1. Ge4 S3 Se1 in P-1, substitutional Cd impurity at the Ge site: ML-r²SCAN+rVV10, against HSE06's band edges defect's deepest level, from the nearer band edge 0.302 eV
2. strontium gallium protactinium oxide (Sr<sub>2</sub>GaPaO<sub>6</sub>) in P2<sub>1</sub>/c: ML-r²SCAN shifted to the HSE06 gap refractive index at 589 nm 1.96
3. Zn2SiO4 in I-42d: ML-DFT-r2SCAN electron mass (along c) 0.37 m_e
4. CsKRhF6 in P312: an ML model of an independent-particle absorption spectrum (r²SCAN, shifted to HSE06's gap) birefringence at 589 nm 0.0248
5. C<sub>8</sub>H<sub>8</sub>O<sub>4</sub>W in Aea2: ML-DFT-r2SCAN mean longitudinal polar phonon 42.5 meV
6. LaY3Zn5Fe9 in P-3: ML-DFT-r2SCAN elastic constant (C33) 157 GPa
7. Pt(001)/LaInO<sub>3</sub>(010) interface: ML-r²SCAN+rVV10 (remark: this method failed a lab check) work of adhesion (at most twice the metal's surface energy) 2.19 J/m²
8. K1 Li1 S17 Te4 in C2/m: ML-DD-r²SCANH with spin-orbit coupling excess of the least direct gap over the band gap by DD-r2SCANH 0.062 eV